Surrogate-model predictions

Compound  Method  Remark  Result
CdSnAs2(101) [I-42d] on Bi2MgO6(101) [P42/mnm]  ML-predicted r²SCAN+rVV10  -  work of separation (WoS) 1.8 J m⁻²
Fe2B(001) [I4/mcm] on Co2B(211) [I4/mcm]  ML-predicted r²SCAN+rVV10  -  work of separation (WoS) 4.7 J m⁻²
Ti(0001) [P63/mmc] on NdZn(100) [Pm-3m]  ML-predicted r²SCAN+rVV10  -  work of separation (WoS) 3.1 J m⁻²
W(110) [Im-3m] on TiRu(100) [Pm-3m]  ML-predicted r²SCAN+rVV10  -  work of separation (WoS) 5.3 J m⁻²
RbNdSe2(10-14) [R-3m] on CuI(110) [F-43m]  ML-predicted r²SCAN+rVV10  -  work of separation (WoS) 0.4 J m⁻²
Nb3B2(110) [P4/mbm] on TiSb2(110) [I4/mcm]  ML-predicted r²SCAN+rVV10  -  work of separation (WoS) 3 J m⁻²
ZnSe2(110) [Pa-3] on NaI(110) [Fm-3m]  ML-predicted r²SCAN+rVV10  -  work of separation (WoS) 0.6 J m⁻²
Hf3AlN(001) [Cmcm] on TiSb2(110) [I4/mcm]  ML-predicted r²SCAN+rVV10  -  work of separation (WoS) 2.2 J m⁻²
CaNb2O6(010) [Pbcn] on InTaO4(110) [P2/c]  ML-predicted r²SCAN+rVV10  -  work of separation (WoS) 1.2 J m⁻²
BaMg2Bi2(0001) [P-3m1] on AgYTe2(101) [P-421m]  ML-predicted r²SCAN+rVV10  -  work of separation (WoS) 0.6 J m⁻²
P6/mmm BaAg5(0001) on F-43m LiAlSi(110)  ML-predicted r²SCAN+rVV10  this method failed a lab check: work of separation  work of separation (WoS) 1.5 J m⁻²
Im-3m Mo(110) on P63/mmc Ti2GaC(10-10)  ML-predicted r²SCAN+rVV10  -  work of separation (WoS) 3.1 J m⁻²
P-3m1 Co2AlSi2(11-20) on Fm-3m PbTe(100)  ML-predicted r²SCAN+rVV10  this method failed a lab check: work of separation  work of separation (WoS) 1.1 J m⁻²
Pt2B(10-10) [P63/mmc] on Pd3Te2(021) [Cmcm]  ML-predicted r²SCAN+rVV10  -  work of separation (WoS) 2.3 J m⁻²
CuZn(110) on a B-terminated CuAl2-structured Mo2B(001) substrate  ML-predicted r²SCAN+rVV10  this method has passed no lab check, and failed one on pairs that react  interfacial cleavage energy 3.2 J m⁻²
TmTl(110) [Pm-3m] on Rh(111) [Fm-3m]  ML-predicted r²SCAN+rVV10  -  work of separation (WoS) 3.8 J m⁻²